Machine-learning estimates, not calculations

1. tetragonal GeO$_{2}$, defect pair of an interstitial vanadium atom and an interstitial vanadium atom: surrogate DFT-HSE06 pairing energy (neutral pair from neutral constituents, energy cost of separating the pair) 2.02 eV
2. A-La$_{2}$O$_{3}$, defect pair of Cl replacing O and an interstitial H atom: surrogate DFT-HSE06 pairing energy ($\mathrm{Cl_{O}}^{+1}$ + $\mathrm{H_{i}}^{-1}$ ⇌ ($\mathrm{Cl_{O}}$-$\mathrm{H_{i}}$)$^{0}$, energy cost of separating the pair) 0.32 eV
3. Si [Fd-3m], Pt migration by the interstitial mechanism, diamond-cubic, charge +1: ML-DFT-r2SCAN migration barrier 0.37 eV
4. Si2N2O [Cmc21], O on N's site next to Sb on Si's site: estimated DFT-HSE06 (remark: shallow levels aren't counted) ε(-2/0) − E$_{v}$ 5.09 eV
5. monoclinic HfO$_{2}$ [P2$_{1}$/c, no. 14], defect pair of an O-on-Hf antisite and an interstitial Li atom: ML-predicted DFT-HSE06 (remark: shallow levels aren't counted) ε(-3/-2) − E$_{v}$ 4.16 eV
6. Al$_{2}$O$_{3}$ [C2/m, no. 12], $\mathrm{Co_{i}}$ migration, θ-phase, doubly positive: ML-estimated DFT-HSE06 migration barrier 0.46 eV
7. AlN, defect pair of Ga replacing N and Si replacing Al: ML-DFT-HSE06 pairing energy ($\mathrm{Ga_{N}}^{-2}$ + $\mathrm{Si_{Al}}^{+1}$ ⇌ ($\mathrm{Ga_{N}}$-$\mathrm{Si_{Al}}$)$^{-1}$, energy cost of separating the pair) 2.03 eV
8. C [Fd$\bar{3}$m, no. 227], $\mathrm{Mn_{i}}$ migration, diamond-cubic, doubly positive: estimated DFT-r2SCAN migration barrier 1.71 eV